{"compound": "Ca1 Fe2 Ho1 O6", "space_group": "Pmn21", "system": "calcium monovacancy, optimal growth conditions for forming the defect", "method": "ML-r²SCAN with HSE06 band edges", "remark": "further charges may be stable", "formation energy with Fermi level in mid gap [eV]": 2.1}